Neural-network predictions for possibly hypothetical materials (not calculations):

Task: estimate the ML-r2SCAN+rVV10 result for a (001)-oriented Cu1 Gd1 S2 surface (P21/c).
Answer: γ_surf 0.81 J m-2

Q: What does ML-r2SCAN+D3 give for amorphous Ge0.48S0.24Se0.15Si0.13 (remark: a learned potential made the glass)?
A: The formation energy E_f is -0.13 eV/atom.